Estimates for ideal, clean interfaces

Pm-3m ScPt3(100)/P63/mmc copper aluminum oxide (10-10) was studied in surrogate r²SCAN+rVV10 (remark: this method failed a lab check: work of separation), where its interfacial work of separation equals 1.73 J/m^2.